ML-r2SCAN+rVV10 predicts that ordered SbTe0.5S2.5 (100) [No. 63] has an ionization energy of 5.5 eV. ML-r2SCAN+rVV10 gives FeNbTe5 [Pnnm] an energy of formation of -0.3 eV/atom. ML-r²SCAN gives ordered Ti2Ga2.5In0.5 (001) [No. 83] a work function of 4.2 eV. an ML model of a dielectric-dependent hybrid + SOC gives the SrHf0.5Ti0.5O3/SrZr0.75Hf0.25O3 interface, (001) orientation, at the in-plane lattice constant of KNbO3 (remark: this method failed a lab check) a hole barrier from the first layer into the second of 0.3 eV. ML-r²SCAN predicts that Sr2GdO4 [Pbam] has a shear modulus of 45 GPa. ML-r2SCAN+rVV10 gives the Ag(100)–1L-PdSe2 interface a unrelaxed work of separation of 1.0 J/m². ML-r²SCAN predicts that Al4NiSc [No. 141] has an estimated band gap of 0.0 eV. ML-r²SCAN predicts that the a-HfO2/Sb3Ir interface, interfacial oxygen 2 nm⁻² (remark: a learned potential made the glass) has a unrelaxed work of separation of 1.3 J/m². ML-r2SCAN+rVV10 gives amorphous BSrOx (B:Sr = 51:49) (remark: a learned potential made the glass) a density of 3.7 g/cm³. ML-r²SCAN predicts that Ba2Fe3Nb2 [No. 12] has an estimated band gap of 0.0 eV. ML-r²SCAN predicts that Mo24IrSi7 [Im-3] has an energy of formation of -0.3 eV/atom. ML-r2SCAN with HSE06 band edges predicts that a C atom occupying a P lattice site in IrPTe [No. 61] (at the allowed chemical potentials that minimize its formation energy) (remark: further charges may be stable) has a formation energy with Fermi level in mid gap of 3.1 eV.